Estimates, from a fitted model

For each compound: ML-estimated elastic stiffness constant C11 [gigapascals]; ML-estimated mean atomic volume [Å³]; ML-estimated formation enthalpy [eV/atom]
HfAlRe, 294, 16.85, -0.50
Ce3In0.92Ga0.08O0.87 [Pm-3m], 121, 25.5, -1.41
LuRh2B2C, 297, 11.85, -0.59
PbMg0.1Ta0.9O3 [Pm-3m], 251, 13.56, -2.40
Tl0.95Gd0.05CdF3, 94, 16.93, -2.22
CaIF, 66, 25.0, -3.03
Ti2Fe2O7, 320, 10.65, -2.57
Mg0.58Cu0.42O, 278, 9.70, -2.12
Pr6PbO10, 196, 16.09, -3.36
W0.84Ni0.16, 491, 14.98, 0.05
RuS1.36O0.6, 382, 13.61, -0.81
Al0.8Co6.32W0.352V0.528, 255, 11.54, -0.11
NbSbV [Im-3m], 210, 17.82, -0.29
Ce0.15La0.85, 37.2, 37.1, -0.03
Mn3Ir4Ni, 330, 13.54, -0.27
MgInAsO, 134, 18.84, -1.34